Predictions of a model fitted to DFT for possibly hypothetical materials

* Lu0.79In0.21Ox glass: ML-r²SCAN with HSE06's shift (remark: a learned potential made the glass; this method failed a lab check) estimated E_Tauc 3.87 eV
* La-Cu-Al compound LaCu6Al5 in Fddd: ML-DFT-r2SCAN electron-phonon resistivity at 300 K 21.6 μΩ-cm
* Rh-Pt-Zn compound Rh2PtZn in Cm: ML-DFT-r2SCAN electron-phonon resistivity at 300 K 22.5 μΩ-cm
* largely disordered Pt3Co on HfO2, interfacial oxygen 2 nm⁻²: ML-DFT-r2SCAN (remark: a learned potential made the glass; this method failed a lab check) effective work function 5.48 eV
* rubidium calcium thorium oxide (Rb2CaThO4) in P2/m, (001) slab: ML-DFT-r2SCAN surface energy σ 0.46 J/m^2
* Hf0.89Zr0.09Ba0.02O1.98 glass: ML-r²SCAN+rVV10 (remark: a learned potential made the glass) ΔE_f -3.72 eV atom⁻¹
* germanium scandium oxynitride glass (Sc/(Ge+Sc) = 0.47, N/(N+O) = 0.11): ML-DFT-r2SCAN (remark: a learned potential made the glass) estimated E_gap (incl. tail states) 3.30 eV
* Im-3m Ta(110) on I-42m Ag2BaGeS4(001): ML-r²SCAN+rVV10 with HSE06 band edges (remark: this method failed a lab check) electron Schottky barrier 0.87 eV
* Ti3S4Se2 in Pnnm: ML-DFT-HSE06 estimated energy gap 0.13 eV
* Te0.79Si0.21 glass: ML-r²SCAN+rVV10 (remark: a learned potential made the glass) ΔE_f 0.06 eV atom⁻¹
* scandium zirconium titanium boride (ScZrTiB6) in P-6m2, zirconium diffusion via vacancies, path: the easiest: ML-r²SCAN on a learned potential's paths diffusion barrier 4.72 eV
* cubic RuSi (100) contacted by tetragonal V3B2 (100): ML-r²SCAN+rVV10 with HSE06 band edges (remark: this method failed a lab check) electron Schottky barrier 0.40 eV
* glassy Zr0.59Ni0.21Ca0.14Si0.06: ML-DFT-r2SCAN (remark: a learned potential made the glass) mass density ρ_m 5.66 g/cm3
* palladium sulfide (PdS2) in R-3m, fluorine at the sulfur position (F_S), in the growth that favours it most: ML-r²SCAN+rVV10 with HSE06 band edges (remark: further charges may be stable) E_form (E_F at midgap) 0.88 eV
* ZnGeO3 in Pnma, fluorine at the oxygen position (F_O): an ML model of the study of a defect (r²SCAN, against HSE06's band edges) (remark: further charges may be stable) mid-gap defect formation energy in the most favourable chemical-potential limit -0.63 eV
* W-Pd-Au compound WPd2Au in R-3m: ML-r²SCAN+rVV10 bulk modulus B 220 GPa
* RbCeAg2BiTe2S3 in P1: ML-r²SCAN+rVV10 effective mass (holes) 1.07 m_e
* Mn-Cr-Mo-W compound MnCr2Mo2W in P42/mcm: ML-DFT-r2SCAN bulk modulus B 214 GPa
* Cs5KI6 in P6322: ML-r²SCAN+rVV10 effective mass (holes) 4.0 m_e
* Cd2SeTe (001)–V3Pd interface: ML-DFT-r2SCAN interfacial energy σ 0.75 J/m^2
* aragonite-type LaBO3 (011)/P-AuBr (001): ML-r²SCAN+rVV10 with HSE06 band edges hole barrier from the film into the substrate -0.50 eV
* Er-Pt compound ErPt5 in P6/mmm, (10-13) slab: ML-DFT-r2SCAN surface energy σ 1.73 J/m^2
* Sn0.61Zn0.3Al0.09O1.66 glass: ML-DFT-r2SCAN (remark: a learned potential made the glass) static dielectric constant ε_0 14.2
* Mg-Cu-Al compound Mg2CuAl3 in P63/mmc: ML-DFT-r2SCAN bulk modulus B 80 GPa
* Si (110)–Ta5B6 interface, with segregated Ge: ML-r²SCAN with HSE06 band edges (remark: this method failed a lab check) electron Schottky barrier 0.49 eV
* calcium lanthanum iron oxide (CaLaFe3O7) in Cmm2: ML-r²SCAN+U G 49 GPa
* Zr4Sn5Se6O9 in P-1: ML-r²SCAN+rVV10 conduction-band effective mass 0.61 m_e
* Cs2Sr2Cu2ReCl12 in P21/c, migration of the chlorine interstitial, ion charge: -1, path: the easiest: ML-r²SCAN+rVV10 on a learned potential's paths diffusion barrier 0.48 eV
* RbAg3Te2 in Cm: ML-DFT-HSE06 estimated energy gap 0.89 eV
* Te0.57Sn0.34S0.09 glass: ML-r²SCAN+rVV10 (remark: a learned potential made the glass) elastic modulus (E) 23.9 GPa
* ML MoSi2N4 supported on Cu (111): ML-r²SCAN+rVV10 unrelaxed work of adhesion 0.44 J/m^2
* K8RbCd4TeAs5 in P-1: ML-r²SCAN+rVV10 estimated energy gap 0.89 eV